formula	symmetry	theory	reflectivity at 450 nm [%]
Cr3Rh	Imma, #74	ML-r2SCAN	55.5
ZrNb2AlB8	P6/mmm, #191	ML-r2SCAN	49.5
Y4RhSn3	P212121, #19	ML-r2SCAN	42.5
ZrIr2Rh	P4/mmm, #123	ML-r2SCAN	53.0
Ni8Zn2Sb	Im-3m, #229	ML-r2SCAN	53.8
ScMnNiGa	F-43m, #216	ML-r2SCAN	41.1
HfPdRuGa	F-43m, #216	ML-r2SCAN	43.4
Pd2TiSe6	C2/m, #12	ML-r²SCAN+rVV10	44.5
Zr2Hf12Si7	P-3, #147	ML-r2SCAN	48.0
Mg2OsB2	Pnnm	ML-r2SCAN	40.0
ScNb2Se6	C2/m	ML-r²SCAN+rVV10	27.1
V6IrIn	Pm-3	ML-r2SCAN	57.7